# ML estimates for known or invented materials (not first-principles results)

* SrSnO3 (strontium stannate) (I4/mcm), La_Sr center: ML-r²SCAN with HSE06 band edges (remark: further charges may be stable) acceptor ionization energy (0/-) 3.8 eV
* Hf7TiO16 (P1), Ho_Ti center: ML-r²SCAN with HSE06 band edges (remark: further charges may be stable; 4f levels left out) acceptor ionization energy (0/-) 0.9 eV